Values estimated by a neural network (not first-principles results)

When F-43m CdTe(110) on Pnma YF3(010) is calculated with ML-r²SCAN+rVV10 (remark: this method failed a lab check), the W$_{sep}$ is 0.3 J/m².
When the tetragonal Sr$_{4}$P$_{2}$O(001)/cubic Ge(100) heterojunction is calculated with ML-r²SCAN+rVV10 with HSE06 band edges, the valence band discontinuity ΔE$_{v}$ (positive if higher in Sr$_{4}$P$_{2}$O) is -1.3 eV.